Surrogate-model predictions

1. m-HfO2, nearest-neighbor pair of Zr substituting for Hf and an Ag atom occupying a Hf site: ML-estimated HSE06 E_B (neutral) 0.04 eV